{"compound": "Ca5Ir2", "space_group": "P-1", "method": "ML-r2SCAN+rVV10", "DOS(E_F) [per eV per atom]": 0.422}
{"compound": "Sr2MnAu2OS6", "space_group": "P-421m", "method": "ML-DFT (r2SCAN)", "C66 [GPa]": 22.6}
{"compound": "AgAu5Si", "space_group": "P4/mmm", "method": "ML-DFT (r2SCAN)", "ε″ (interband, 0.5 eV)": 69}
{"compound": "Hf5Mn4Ir", "space_group": "P4/mmm", "method": "ML-DFT (r2SCAN)", "maximum Drude plasma frequency [eV]": 3.55}